Q: What does an ML model of a dielectric-dependent hybrid + spin-orbit coupling give for Ca0.5Pb0.5TiO3/AgTa0.5Nb0.5O3 on KTaO3(001) (remark: this method failed a lab check)?
A: The VBO (first layer relative to the second layer) is 0.56 eV.

Task: estimate the ML model of a dielectric-dependent hybrid + spin-orbit coupling result for β-In0.5Ga1.5O3/β-Al0.75In0.5Ga0.75O3 on β-Al1.25Ga0.75O3(−201) (remark: this method failed a lab check).
Answer: VBO (first layer relative to the second layer) 0.04 eV

Q: What does an ML model of a dielectric-dependent hybrid + spin-orbit coupling give for the junction between YSc0.5Al0.5O3 and KSb0.5Nb0.5O3, (001) orientation, at the in-plane lattice constant of YAl0.5Sc0.5O3 (remark: this method failed a lab check)?
A: The VBO (first layer relative to the second layer) is 0.29 eV.

Task: estimate the ML model of a dielectric-dependent hybrid + spin-orbit coupling result for the junction between Ag0.5K0.5NbO3 and Pb0.5Ca0.5SnO3, (001) orientation, at the in-plane lattice constant of KTaO3 (remark: this method failed a lab check).
Answer: VBO (first layer relative to the second layer) -0.38 eV

Task: estimate the ML model of a dielectric-dependent hybrid + spin-orbit coupling result for the junction between PbSnO3 and SrHf0.25Zr0.75O3, (001) orientation, at the in-plane lattice constant of Sr0.5Ca0.5ZrO3 (remark: this method failed a lab check).
Answer: VBO (first layer relative to the second layer) 0.99 eV

Task: estimate the ML model of a dielectric-dependent hybrid + spin-orbit coupling result for KTaO3/LaScO3 on SrSnO3(001) (remark: this method failed a lab check).
Answer: VBO (first layer relative to the second layer) 0.04 eV

Q: What does an ML model of a dielectric-dependent hybrid + spin-orbit coupling give for the junction between KNbO3 and KSb0.5Ta0.5O3, (001) orientation, at the in-plane lattice constant of LaScO3 (remark: this method failed a lab check)?
A: The VBO (first layer relative to the second layer) is 0.51 eV.

Q: What does an ML model of a dielectric-dependent hybrid + spin-orbit coupling give for KTa0.5Nb0.5O3/LaGa0.5Sc0.5O3 on PbHfO3(001) (remark: this method failed a lab check)?
A: The VBO (first layer relative to the second layer) is 0.27 eV.

Q: What does an ML model of a dielectric-dependent hybrid + spin-orbit coupling give for the junction between Bi0.5La0.5ScO3 and Bi0.5Y0.5ScO3, (001) orientation, at the in-plane lattice constant of SrHfO3 (remark: this method failed a lab check)?
A: The VBO (first layer relative to the second layer) is -0.09 eV.

Task: estimate the ML model of a dielectric-dependent hybrid + spin-orbit coupling result for the junction between AgTaO3 and LaSc0.5Al0.5O3, (001) orientation, at the in-plane lattice constant of LaScO3 (remark: this method failed a lab check).
Answer: VBO (first layer relative to the second layer) 0.66 eV

Task: estimate the ML model of a dielectric-dependent hybrid + spin-orbit coupling result for the junction between CaSnO3 and Y0.5La0.5ScO3, (001) orientation, at the in-plane lattice constant of SrTiO3 (remark: this method failed a lab check).
Answer: VBO (first layer relative to the second layer) -0.94 eV

Q: What does an ML model of a dielectric-dependent hybrid + spin-orbit coupling give for the junction between NaNbO3 and LaScO3, (001) orientation, at the in-plane lattice constant of LaAlO3 (remark: this method failed a lab check)?
A: The VBO (first layer relative to the second layer) is -0.34 eV.

Task: estimate the ML model of a dielectric-dependent hybrid + spin-orbit coupling result for β-Al0.5In0.25Ga1.25O3/β-Al1.5In0.25Ga0.25O3 on β-AlGaO3(−201) (remark: this method failed a lab check).
Answer: VBO (first layer relative to the second layer) 0.35 eV

Q: What does an ML model of a dielectric-dependent hybrid + spin-orbit coupling give for β-Al1.25Ga0.75O3/β-Al0.5In0.25Ga1.25O3 on β-Al0.75In0.25GaO3(001) (remark: this method failed a lab check)?
A: The VBO (first layer relative to the second layer) is -0.25 eV.

Q: What does an ML model of a dielectric-dependent hybrid + spin-orbit coupling give for PbTiO3/CaZrO3 on SrZrO3(001) (remark: this method failed a lab check)?
A: The VBO (first layer relative to the second layer) is 1.48 eV.

Q: What does an ML model of a dielectric-dependent hybrid + spin-orbit coupling give for the junction between β-Ga0.75Al1.25O3 and β-Ga2O3, (010) orientation, at the in-plane lattice constant of β-Al0.25Ga1.75O3 (remark: this method failed a lab check)?
A: The VBO (first layer relative to the second layer) is -0.06 eV.

Task: estimate the ML model of a dielectric-dependent hybrid + spin-orbit coupling result for the junction between Na0.5K0.5NbO3 and NaSbO3, (001) orientation, at the in-plane lattice constant of Sr0.5Pb0.5HfO3 (remark: this method failed a lab check).
Answer: VBO (first layer relative to the second layer) 0.65 eV

Task: estimate the ML model of a dielectric-dependent hybrid + spin-orbit coupling result for Sr0.5Pb0.5HfO3/Ba0.5Sr0.5ZrO3 on Ca0.5Pb0.5SnO3(001) (remark: this method failed a lab check).
Answer: VBO (first layer relative to the second layer) 1.29 eV

Task: estimate the ML model of a dielectric-dependent hybrid + spin-orbit coupling result for the junction between BiSc0.5Al0.5O3 and Sr0.5Pb0.5Sn0.5Ge0.5O3, (001) orientation, at the in-plane lattice constant of Sr0.5Pb0.5TiO3 (remark: this method failed a lab check).
Answer: VBO (first layer relative to the second layer) 0.19 eV

Task: estimate the ML model of a dielectric-dependent hybrid + spin-orbit coupling result for the junction between KSb0.25Ta0.75O3 and LaSc0.5Ga0.5O3, (001) orientation, at the in-plane lattice constant of CaZr0.25Hf0.75O3 (remark: this method failed a lab check).
Answer: VBO (first layer relative to the second layer) -0.29 eV

Task: estimate the ML model of a dielectric-dependent hybrid + spin-orbit coupling result for the junction between β-Ga1.25Al0.75O3 and β-Al1.5In0.25Ga0.25O3, (010) orientation, at the in-plane lattice constant of β-Al0.25In0.5Ga1.25O3 (remark: this method failed a lab check).
Answer: VBO (first layer relative to the second layer) 0.25 eV

Q: What does an ML model of a dielectric-dependent hybrid + spin-orbit coupling give for the junction between β-AlGaO3 and β-Ga0.5Al1.5O3, (−201) orientation, at the in-plane lattice constant of β-Al1.25In0.25Ga0.5O3 (remark: this method failed a lab check)?
A: The VBO (first layer relative to the second layer) is 0.18 eV.

Task: estimate the ML model of a dielectric-dependent hybrid + spin-orbit coupling result for β-Al0.75In0.25GaO3/β-Al1.25In0.25Ga0.5O3 on β-Al0.5In0.25Ga1.25O3(001) (remark: this method failed a lab check).
Answer: VBO (first layer relative to the second layer) 0.20 eV

Q: What does an ML model of a dielectric-dependent hybrid + spin-orbit coupling give for the junction between BaZrO3 and CaTiO3, (001) orientation, at the in-plane lattice constant of Ba0.5Sr0.5Zr0.25Ge0.75O3 (remark: this method failed a lab check)?
A: The VBO (first layer relative to the second layer) is -0.38 eV.